Learned estimates of DFT results for materials that may not exist.

Formula & Theory & VBO (InSbS₃ relative to BiTaO₄) [eV] \\
\hline
Pnma InSbS₃(001)/Pnna BiTaO₄(010) heterostructure & ML-r²SCAN+rVV10 with HSE06 band edges & -0.3 \\